crystal, theory, density [g/cm³]
a-(GeO2)0.742(Al2O3)0.124(MgO)0.135, an ML model of a learned potential, 3.33
a-(SiO2)0.68(TiO2)0.21(CaO)0.11, an ML model of a learned potential, 2.55
amorphous Si55Ta36La9 oxide, an ML model of a learned potential, 4.37
a-(SiO2)0.742(MgO)0.155(TiO2)0.072(La2O3)0.031, an ML model of a learned potential, 2.59
a-Ta24Sb3Te45Se28 (at.%), an ML model of a learned potential, 5.50
amorphous Ga64Ta30Sr6 oxynitride with 30% N, an ML model of a learned potential, 5.66
a-Si12As5Sb36Se47 (at.%), an ML model of a learned potential, 4.66
a-(Ta2O5)0.429(MgO)0.3(SiO2)0.214(TiO2)0.057, an ML model of a learned potential, 5.68
a-Si7As27Se66 (at.%), an ML model of a learned potential, 3.97
amorphous Sb40S60, an ML model of a learned potential, 4.02
a-Ga12Ge34Se9S45 (at.%), an ML model of a learned potential, 3.70
a-Ge11Si11As19Te8Se51 (at.%), an ML model of a learned potential, 3.96
amorphous Ga39Ti31Al30 oxynitride with 14% N, an ML model of a learned potential, 4.01
a-Si0.75Ta0.25O1.107N0.679, an ML model of a learned potential, 4.07
a-Si0.54Y0.3Ti0.16O1.662N0.125, an ML model of a learned potential, 3.46
a-Si0.54Al0.29Ta0.17O1.77N0.113, an ML model of a learned potential, 3.31
a-(Ta2O5)0.355(SiO2)0.582(Y2O3)0.064, an ML model of a learned potential, 4.93
a-Si0.42Mg0.34Ta0.24O1.229N0.367, an ML model of a learned potential, 4.35
amorphous Ge46Ga12Sb3Te13Se26, an ML model of a learned potential, 4.95
amorphous S71Y29 oxynitride with 22% N, an ML model of a learned potential, 3.70
a-Ga10Sb9Te21Se60 (at.%), an ML model of a learned potential, 4.94
a-(SiO2)0.693(La2O3)0.17(Ta2O5)0.137, an ML model of a learned potential, 4.54
amorphous Si93Sr7 oxynitride with 16% N, an ML model of a learned potential, 2.54
amorphous Si86Al10Ti4 oxide, an ML model of a learned potential, 2.20
a-(SiO2)0.883(Ta2O5)0.117, an ML model of a learned potential, 3.22
a-Si14As8Se45S33 (at.%), an ML model of a learned potential, 2.97
a-(TeO2)0.795(Y2O3)0.205, an ML model of a learned potential, 4.76
amorphous Ga13Si12Se75, an ML model of a learned potential, 3.88
a-Si0.34Sc0.32Y0.28Mg0.06O1.34N0.2, an ML model of a learned potential, 3.83
a-Si20Sb8Te36Se36 (at.%), an ML model of a learned potential, 4.25
a-Ge11As20Te28S41 (at.%), an ML model of a learned potential, 3.90
a-(La2O3)0.539(Al2O3)0.2(SiO2)0.261, an ML model of a learned potential, 5.12